Values estimated by a neural network for possibly hypothetical materials.

* Th5Ge3O (P63/mcm, no. 193): ML-DFT-r2SCAN L* (CIELAB colour) 76.2